At the ML-r2SCAN level, CaCu2Sn in P63/mmc shows a K0 of 61 GPa.
According to ML-r2SCAN+rVV10 with HSE06 band edges, hexagonal YGa₂(0001)/tetragonal CdSiAs₂(110) (remark: this method failed a lab check) has a φBn of 0.63 eV.
According to ML-r2SCAN, Mg8FeRh7Bi8 in F-43m has a shear modulus μ of 35.9 GPa.
At the ML-HSE06 level, the (111) surface of Tl2Se3 in Cc (from the bulk band edges) shows an E_vac − E_VBM of 4.83 eV.